Estimated by a model fitted to DFT

MgTiO₃(0001) grown on BaZrO₃(110) was studied in surrogate r2SCAN+rVV10, where its work of separation equals 1.32 J/m².
Within surrogate r2SCAN+rVV10, HfH₂(112) grown on ScAlN₂(110) [wurtzite (10-10)] (remark: this method failed a lab check: work of separation) is found to have a work of separation of 3.01 J/m².